Estimates for ideal, clean interfaces

CoSi(110)–Zr(0001) interface; ML-predicted r2SCAN+rVV10 (remark: this method has passed no lab check, and failed one on pairs that react); interfacial work of separation: 3.9 J m⁻²
Na(100) (Im-3m) on top of ScS(100) (Fm-3m); ML-predicted r2SCAN+rVV10; interfacial work of separation: 0.4 J m⁻²
P63/mmc C(0001) on Pbam Y4C5(010); ML-predicted r2SCAN+rVV10; interfacial work of separation: 0.91 J m⁻²
MoO2(10-1) (P21/c) on top of CaCN2(01-12) (R-3m); ML-predicted r2SCAN+rVV10 (remark: this method failed a lab check: work of separation); interfacial work of separation: 0.84 J m⁻²
ScAl3(100) (Pm-3m) on top of KAuO2(010) (Pmmm); ML-predicted r2SCAN+rVV10 (remark: this method failed a lab check: work of separation); interfacial work of separation: 0.26 J m⁻²
Ag2SiS3(001) (P21/c) on top of Sr4As2O(001) (I4/mmm); ML-predicted r2SCAN+rVV10; interfacial work of separation: 0.92 J m⁻²
LaB6(111) (Pm-3m) on top of PrB6(111) (Pm-3m); ML-predicted r2SCAN+rVV10; interfacial work of separation: 2.91 J m⁻²
I41/amd MoB(001) on Pm-3m TiRu(111); ML-predicted r2SCAN+rVV10; interfacial work of separation: 4.5 J m⁻²
ZrTe(10-11) (P-6m2) on top of SrSb2O6(10-11) (P-31m); ML-predicted r2SCAN+rVV10 (remark: this method failed a lab check: work of separation); interfacial work of separation: 3.2 J m⁻²
SrCO3(101) (Pnma) on top of TaON(100) (P21/c); ML-predicted r2SCAN+rVV10; interfacial work of separation: 1.09 J m⁻²
LuIr2(100) (Fd-3m) on top of NbFeSb(100) (F-43m); ML-predicted r2SCAN+rVV10 (remark: this method failed a lab check: work of separation); interfacial work of separation: 3.38 J m⁻²
Gd2BiO2(001) (I4/mmm) on top of IrGe(001) (Pnma); ML-predicted r2SCAN+rVV10; interfacial work of separation: 2.82 J m⁻²